In0.8125Ga0.1875As/In0.75Al0.25P on GaAs(001)
functional: ML-HSE06+SOC
remark: this method failed a lab check
ΔE_v (In0.8125Ga0.1875As relative to In0.75Al0.25P): 0.79 eV

Mg2CuAuAs2 (No. 6)
functional: ML-r²SCAN
predicted band gap E_g: 0.00 eV

amorphous Ni75Zn25 oxide
functional: ML-r2SCAN with HSE06's shift
remark: a learned potential made the glass; this method failed a lab check
predicted band gap energy by the Tauc method: 3.31 eV

andalusite-type Al2GeO5
functional: ML-r2SCAN+U+rVV10
effective mass of a hole (m*_h): 3.5 m_0

BaTe(100)/ZnO(11-20) interface
functional: ML-r2SCAN+rVV10
remark: this method failed a lab check
ideal work of separation: 0.79 J m-2

PaN(111)/In4Se3(010)
functional: ML-r2SCAN+rVV10 with HSE06 band edges
remark: this method failed a lab check
n-SBH: 0.04 eV

Rb2HfTe3 (P21/c), interstitial Te, in the growth that favours it most
functional: ML-r2SCAN with HSE06 band edges
remark: further charges may be stable
formation energy with the Fermi level at midgap: 0.88 eV

amorphous Al59Si41 oxynitride with 12% N
functional: ML-r²SCAN
remark: a learned potential made the glass
energy of formation per atom: -2.77 eV per atom

NdNbO4 (neodymium niobate) (No. 15)
functional: ML-r²SCAN
static dielectric constant: 20.4

PdSn11O24 (No. 71)
functional: ML-r2SCAN+U
ε_∞: 4.50

1L SnS/ZrSiSe
functional: ML-r2SCAN+rVV10
unrelaxed W_sep: 0.34 J m-2

LaxY1−xGaO3 (x = 0.5)–NaSbO3 heterointerface, (001) orientation, at the in-plane lattice constant of Ba0.5Pb0.5TiO3
functional: an ML model of a dielectric-dependent hybrid+SOC
remark: this method failed a lab check
ΔE_c (NaSbO3 relative to La0.5Y0.5GaO3): -3.35 eV